Machine-learning estimates, not calculations

{"compound": "NbAs2(20-1)/SrZnF4(101) interface", "method": "surrogate r²SCAN+rVV10", "remark": "this method failed a lab check: work of separation", "work of separation [J/m²]": 0.89}
{"compound": "R-3m Sr3V2O8(01-12) on F-43m InSb(110)", "method": "surrogate r²SCAN+rVV10", "work of separation [J/m²]": 0.39}